| Formula | Method | Remark | Conduction band offset (CBO, the insulator relative to the semiconductor) [eV] |
|---|---|---|---|
| amorphous Ga0.8Zn0.2O1.4 on 4H-SiC | ML-r2SCAN with hybrid band edges | a learned potential made the glass; this method failed a lab check | -1.15 |